ML-r2SCAN gives Ba₆Sn₇ [R3̄m] a bulk modulus of 29.4 GPa.
ML-r2SCAN gives LiSnI₃ [R3c] a bulk modulus of 10.7 GPa.